# Predictions of a model fitted to DFT for real and hypothetical materials

(011)-oriented triclinic Cu2CdGe3S8 surface (P1), from the bulk band edges; ML-HSE; ionization potential 6.3 eV
tetragonal RhTaO4 (I41md), T = 300 K; ML-r²SCAN; κ_lat without phonon-isotope scattering 16 W/mK
SrGaTaO5 (C2/c), neutral O vacancy, O-rich; ML-r²SCAN; formation energy E_f 4.9 eV
Ca4AlZnGa3O11 (C2/c); ML-r²SCAN; εs 17
(110)-oriented cubic Ca6In2ON surface (Fm-3m); ML-r²SCAN; surface energy γ 0.9 J/m²
P63/mmc NbSe2(0001) on Cmce BaSiN2(010); ML-r²SCAN+rVV10 with HSE06 band edges (remark: this method failed a lab check); n-SBH 3.7 eV
orthorhombic Y2Mo3Sn4 (Immm); ML-r²SCAN; heat of formation -0.3 eV atom⁻¹
Zr2RuPtSb2 (I-42d); ML-r²SCAN; εs 23
KYbPdO3 (C2/m); ML-HSE; εs 11
rhombohedral MgZnTeS (R3m); ML-r²SCAN; κL (avg., isotopically pure, 300 K, r2SCAN-BTE) 16 W/mK
Fe2Ni2Al (R-3m), (01-15) surface; ML-r²SCAN; r2SCAN-calculated hydrogen adsorption energy ΔE_H -0.7 eV
Tl(0001)–1L SnSe interface; ML-r²SCAN+rVV10; unrelaxed work of separation W_sep 0.5 J/m²